Machine-learning estimates, not calculations

We ran estimated r2SCAN+rVV10 on TaB (001) [Cmcm]/BeSe (110) [F-43m] (remark: this method failed a lab check: work of separation) and found that its work of separation (WoS) is 1.4 J/m².

When Ga (010) bonded to Zr-terminated 211 MAX-structured Zr2SnC (0001) is calculated with estimated r2SCAN+rVV10 (remark: this method has passed no lab check, and failed one on pairs that react), the interfacial cleavage energy is 3.56 J/m².

We ran estimated r2SCAN+rVV10 on Ir (110) [Fm-3m]/TiSb2 (110) [I4/mcm] and found that its work of separation (WoS) is 4.04 J/m².

We ran estimated r2SCAN+rVV10 on InBi (001) [P4/nmm]/ThP (100) [Fm-3m] and found that its work of separation (WoS) is 0.72 J/m².

We ran estimated r2SCAN+rVV10 on P63/mmc Re(10-10) on R-3c Al2O3(0001) (remark: this method failed a lab check: work of separation) and found that its work of separation (WoS) is 1.74 J/m².

We ran estimated r2SCAN+rVV10 on SiO2 (001) [P41212]/MgBe2N2 (0001) [P-3m1] and found that its work of separation (WoS) is 1.92 J/m².

When CdBr2 (0001) [P63mc] [4H polytype]/Rb2PbCl6 (111) [Fm-3m] is calculated with estimated r2SCAN+rVV10, the work of separation (WoS) is 0.2 J/m².

We ran estimated r2SCAN+rVV10 on CuAlO2 (01-12) [R-3m]/CaF2 (110) [Fm-3m] and found that its work of separation (WoS) is 0.77 J/m².

When In (101) [I4/mmm]/TaN (10-11) [P-62m] is calculated with estimated r2SCAN+rVV10, the work of separation (WoS) is 1.69 J/m².

When Ag3Sn (001) [Pmmn]/VTc (110) [Pm-3m] is calculated with estimated r2SCAN+rVV10, the work of separation (WoS) is 3.02 J/m².

We ran estimated r2SCAN+rVV10 on VB2 (10-11) [P6/mmm]/CoPt (001) [P4/mmm] and found that its work of separation (WoS) is 4.78 J/m².

We ran estimated r2SCAN+rVV10 on Pt (110) [Fm-3m]/NiS (02-21) [R3m] and found that its work of separation (WoS) is 2.68 J/m².